According to ML-DFT (r2SCAN), CdPt3O4 (Cmmm) has a shear modulus of 42.1 GPa.